Task: estimate the ML-r2SCAN+rVV10 result for Sr2NiBi (Amm2).
Answer: predicted band gap 0.00 eV

Q: What does ML-DFT (r2SCAN) give for Ca12TlSb3Rh2 (C2/c, no. 15)?
A: The shear modulus μ is 19.0 GPa.

Task: estimate the ML-DFT (r2SCAN) result for glassy TiO2-HfO2 (molar ratio 85:15) (remark: a learned potential made the glass).
Answer: static dielectric constant 29.5

Q: What does an ML model of the study of adsorption in HSE06 (starting from r2SCAN's structures) give for Y2NiGeO6(001) surface (P21/c, no. 14)?
A: The adsorption energy E_ads of H at the HSE06 level is -0.12 eV.

Task: estimate the ML-r2SCAN with HSE06 band edges result for a Eu-on-Sr antisite (EuSr) in Sr2EuTaO6 (strontium europium tantalum oxide) (P21/c, no. 14) (remark: further charges may be stable).
Answer: (+/0) donor level above the valence band 2.61 eV

Task: estimate the ML-DFT (r2SCAN) result for LaZrSbO6 (P312) (remark: without LO-TO splitting).
Answer: maximum zone-center phonon frequency (no LO-TO splitting) 669 1/cm

Q: What does ML-hybrid DFT (HSE06) give for Ac3YBr6N2 (P21/c)?
A: The predicted band gap is 4.02 eV.

Task: estimate the ML-r2SCAN with HSE06 band edges result for N on S's site in C20H24N2O6S2 (P-1) (remark: further charges may be stable).
Answer: (+/0) donor level above the valence band 0.76 eV

Q: What does ML-r2SCAN+rVV10 give for KGaAl2SnP4 (R3m, no. 160) (at 300 K)?
A: The κ_lat without phonon-isotope scattering is 11.3 W/(m K).

Q: What does ML-DFT (r2SCAN) give for LaCu3Al2Ta2O12(110) surface (Pn-3, no. 201)?
A: The work function is 4.91 eV.

Q: What does ML-r2SCAN, quasi-harmonic to first order give for Zn2SiO4 (I-42d, no. 122)?
A: The α_V/3 at 300 K (r2SCAN) is 2.0 ppm/°C.

Task: estimate the ML-r2SCAN+rVV10 result for glassy Al2O3–La2O3–Sc2O3 (69 mol% Al2O3, 25 mol% La2O3, 6 mol% Sc2O3) (remark: a learned potential made the glass).
Answer: formation energy -3.42 eV/atom

Task: estimate the ML-DFT (r2SCAN) result for the (112) surface of BiTaO4 (bismuth tantalum oxide) (I41/a, no. 88) (from the bulk band edges).
Answer: ionization potential 7.14 eV

Task: estimate the ML-HSE06 + spin-orbit coupling result for In0.5Al0.1875Ga0.3125As/AlAsSb (Sb content 31.25%), pseudomorphic on InP(001) (remark: this method failed a lab check).
Answer: VBM of In0.5Al0.1875Ga0.3125As relative to AlAs0.6875Sb0.3125 0.01 eV

Task: estimate the ML-r2SCAN+rVV10 result for Cs2ReCl8 (cesium rhenium chloride) (C2/m, no. 12).
Answer: average electron effective mass 6.7 m₀

Task: estimate the ML-RPBE result for the (110) surface of Co2SbGe (Fm-3m).
Answer: ΔE_H (RPBE) -0.18 eV